Estimates, from a fitted model

For each compound: ML-estimated c lattice parameter [Å]; ML-estimated characteristic Debye temperature [K]; ML-estimated thermal conductivity [W/(m K)]; ML-estimated bulk modulus [GPa]
Sc<sub>2</sub>P<sub>7</sub>Pt<sub>12</sub> (#174) | 4.108, 224, 3.73, 195
Ru<sub>2</sub>LiSi<sub>2</sub> (#139) | 7.10, 428, 26.3, 146
Ca<sub>0.08</sub>Ba<sub>0.92</sub>Pd<sub>1.96</sub>P<sub>2</sub> (#139) | 11.49, 260, 20.5, 71
LaSbAsO (P4/nmm) | 10.82, 251, 4.33, 67
Ir<sub>0.59</sub>Ru<sub>0.41</sub> (#194) | 7.22, 462, 103, 334
Ag<sub>2</sub>BeGeTe<sub>4</sub> (#82) | 11.55, 188, 1.12, 43.3
HoNi2B2C0.8Si0.2 (#139) | 10.71, 430, 20.7, 191
NdYO<sub>2</sub> (#166) | 18.84, 363, 21.7, 112
PbFBr<sub>0.7</sub>I<sub>0.3</sub> (#129) | 8.97, 141, 0.54, 34.0
MnCs<sub>3</sub>Cl<sub>5</sub> (#140) | 13.06, 157, 0.72, 15.4
ZnCeSb (#194) | 9.94, 255, 2.00, 64
SnH<sub>8</sub>C<sub>4</sub>Br<sub>4</sub> (#114) | 8.16, 161, 1.23, 8.5
LiAu2Bi2 (I4/mmm) | 10.69, 127, 22.5, 63
TmCuGe (P63/mmc) | 7.23, 328, 10.1, 96
Tb<sub>5</sub>SbSn<sub>3</sub> (#193) | 6.51, 228, 3.93, 67
Tm2Ga9CoCu2 (P4/nmm) | 8.44, 325, 27.0, 99